crystal  symmetry  method  interband ε2 (2 eV)
Sc4Rh3Cu  Pmm2  ML-r2SCAN meta-GGA  17.4